Surrogate-model predictions

P4132 Mo3Al2C(100) on Im-3m Na(110)
functional: ML-estimated r2SCAN+rVV10
W$_{sep}$: 1.5 J/m2